Estimated by a model fitted to DFT

ML-r²SCAN+rVV10 predicts that cubic ScSe(100) grown on rhombohedral RbLaS2(10-11) (remark: this method failed a lab check: work of separation) has a work per unit area to separate the interface into two free surfaces of 0.3 J m-2. ML-r²SCAN+rVV10 predicts that tetragonal BaNb4O6(001) grown on orthorhombic RuSb2(101) (remark: this method failed a lab check: work of separation) has a work per unit area to separate the interface into two free surfaces of 1.1 J m-2. ML-r²SCAN+rVV10 gives β-MoTe2(001) grown on hexagonal MnSb(10-11) a work per unit area to separate the interface into two free surfaces of 0.7 J m-2. ML-r²SCAN+rVV10 predicts that α-Al(111) grown on monoclinic ZnSiO3(100) (remark: this method failed a lab check: work of separation) has a work per unit area to separate the interface into two free surfaces of 1.5 J m-2.